ML estimates for real and hypothetical materials.

Q: What does ML-r2SCAN+rVV10 give for Br3ClK4 [Cmmm]?
A: The hole mass is 3.12 m_e.